Properties predicted by machine learning for materials that may not exist:

PbF$_2$ (110) on top of tetragonal BaTiO$_3$ (210) | ML-r²SCAN+rVV10 (remark: this method failed a lab check) | work of separation: 1.44 J/m2
Cu$_3$NbSe$_4$ (110) on top of SrPd$_2$ (100) | ML-r²SCAN+rVV10 (remark: this method failed a lab check) | work of separation: 1.62 J/m2
InTe (110) on top of cubic HfO$_2$ (111) | ML-r²SCAN+rVV10 (remark: this method failed a lab check) | work of separation: 0.39 J/m2
ScAs (100) on top of Ca$_2$SnO$_4$ (010) | ML-r²SCAN+rVV10 (remark: this method failed a lab check) | work of separation: 1.59 J/m2
TiS$_3$ (001) on top of KO (110) | ML-r²SCAN+rVV10 (remark: this method failed a lab check) | work of separation: 0.40 J/m2
BaZnF$_4$ (110) on top of CaSe (100) | ML-r²SCAN+rVV10 (remark: this method failed a lab check) | work of separation: 0.91 J/m2
TiIr$_3$ (110) on top of CaZrO$_3$ (001) | ML-r²SCAN+rVV10 (remark: this method failed a lab check) | work of separation: 2.29 J/m2
Cu$_3$Au (100) on top of Ir (100) | ML-r²SCAN+rVV10 (remark: this method failed a lab check) | work of separation: 4.70 J/m2